Rough figures, taken from calculations and perturbed at random

With approximate HSE06, we obtain for strontium replacing a hafnium atom beside substitutional fluorine on the oxygen sublattice in HfO2 (Pca21) a -1/-3 thermodynamic level below the CBM of 0.59 eV.
With approximate HSE06, we obtain for substitutional Cl on the S sublattice in 2H-WS2 (P63/mmc) (remark: at or just beyond a band edge in HSE06) a distance of the 0/-1 level below the conduction band of -0.02 eV.
With approximate HSE06, we obtain for a complex of a Ga atom occupying an Al site and interstitial Cu in α-Al2O3 a binding energy (positive if they attract) (Fermi level at mid-gap) of -0.32 eV.
Calculations on a single La atom replacing Hf immediately neighbouring substitutional N on the O site in HfZrO4 (Pc) (an ordered alloy) with approximate HSE06 (remark: La_Hf–N_O(+4) has rearranged away from the named sites; La_Hf–N_O(+4) may not be converged) yield a thermodynamic charge transition level (+4/+2) from the valence band of 1.37 eV.
Calculations on a complex of Hf at a Ga site and Zn replacing a Ga atom in β-Ga2O3 (C2/m) with approximate HSE06 yield a neutral-state association energy of 4.11 eV.
Calculations on the +3 state of the Fe interstitial in LaAlO3 (rhombohedral, unpaired electrons: 3) with approximate HSE06 yield an energy barrier for diffusion (excluding formation) (along [1 2 -1]) of 1.66 eV.
With approximate HSE06, we obtain for substitutional Cl on the S sublattice next to Cl replacing a S atom in zinc-blende ZnS (F-43m) (remark: the host may rearrange around Cl_S–Cl_S(0)) a transition level above valence band (+2/0) of 2.74 eV.
Calculations on F occupying one C site adjacent to the As-on-Si substitution in 4H-SiC with approximate HSE06 yield a binding energy (positive if they attract) (As_Si(+1) + F_C(-1) → As_Si–F_C(0)) of 2.28 eV.
With approximate HSE06, we obtain for a complex of the La-on-Zr substitution and the O vacancy at nearest-neighbour separation in monoclinic ZrO2 (remark: the host may rearrange around La_Zr(+2)) a binding energy (positive if they attract) (Fermi level at the host's own trapped hole's level) of 0.38 eV.
Calculations on Cu(i) carrying total charge +1 in Si2N2O (orthorhombic) with approximate r2SCAN yield an energy barrier for diffusion (excluding formation) (along [0 0 1]) of 0.52 eV.
With approximate r2SCAN, we obtain for He migration by the interstitial mechanism in WSe2 (P63/mmc) (bulk 2H, charge 0) a migration barrier (within the (0 0 1) plane) of 1.36 eV.
With approximate HSE06, we obtain for Ge on Ga's site next to a vacancy of Ga in wurtzite GaN a position of the +1/0 level above the VBM of 1.29 eV.
Calculations on a Ge atom occupying a La site next to a Hf_La substitution in hexagonal La2O3 (P-3m1) with approximate HSE06 (remark: the host may rearrange around Ge_La–Hf_La(0)) yield a thermodynamic +2/0 level above the valence band of 2.95 eV.
Calculations on a vacant Zn site paired with the V_Zn defect at nearest-neighbour distance in B4 ZnO with approximate HSE06 (remark: the host may rearrange around v_Zn–v_Zn(0)) yield a binding energy of the pair in charge state 0 of 1.49 eV.
Calculations on the Pt interstitial [0] in GaP (F-43m) (zinc-blende) with approximate r2SCAN yield a migration barrier (in all three dimensions) of 0.82 eV.
With approximate HSE06, we obtain for an empty C lattice site next to Be occupying one C site in cubic diamond (C) (remark: Be_C–v_C(-3) may not be converged) a pair binding energy for a Fermi level at the conduction band's bottom of 0.52 eV.
With approximate HSE06, we obtain for C on O's site next to Zr on In's site in bixbyite In2O3 (Ia-3) a binding energy for all-neutral constituents of -0.23 eV.
Calculations on a complex of one P atom in place of a host Si atom and Au at a site normally held by Si at nearest-neighbour separation in diamond cubic Si (Fd-3m) with approximate HSE06 yield a thermodynamic +1/0 level above the valence band of 0.12 eV.
Calculations on the interstitial Ca atom carrying total charge +2 in SiO2 (P3221) (α-quartz) with approximate r2SCAN yield a long-range migration barrier (along [0 0 1]) of 0.22 eV.
With approximate HSE06, we obtain for a Li_Mg substitution paired with a Li_Mg substitution in MgO (Fm-3m) a ε(0/-1) above the valence band maximum of 0.59 eV.
With approximate HSE06, we obtain for a nearest-neighbor pair of P substituting for Si and La on the Zr site in ZrSiO4 (I41/amd) a pair binding energy at total charge -2 of 0.21 eV.
With approximate HSE06, we obtain for the Sr monovacancy next to a vacancy left by a missing Sr atom in antiferrodistortive SrTiO3 (remark: sensitive to the host's soft mode; the perfect host can distort, which the reference lacks; the host may rearrange around v_Sr–v_Sr(0); the host may rearrange around v_Sr(0)) a binding energy at E_F = the host's own trapped hole's level of 0.87 eV.
Calculations on a complex of Si at a site normally held by Ga and the Hf-on-In substitution at nearest-neighbour separation in InGaZnO4 (P2/m) (an ordered alloy) with approximate HSE06 yield a binding energy when E_F lies at the valence band's top of -0.39 eV.
Calculations on the Be-on-B substitution adjacent to one C atom in place of a host As atom in zinc-blende BAs with approximate HSE06 (remark: Be_B–C_As(0) may not be converged) yield a binding energy, neutral complex from neutral partners of 1.02 eV.
With approximate HSE06, we obtain for the nearest-neighbour pair of a vacancy on the Si sublattice and a single Ti atom replacing Hf in hafnon, HfSiO4 (remark: the host may rearrange around Ti_Hf–v_Si(-5); Ti_Hf–v_Si(-5) may not be converged; Ti_Hf–v_Si can rearrange into a lower defect; v_Si(-4) may not be converged; v_Si can rearrange into a lower defect) a pair binding energy at total charge -5 of -0.64 eV.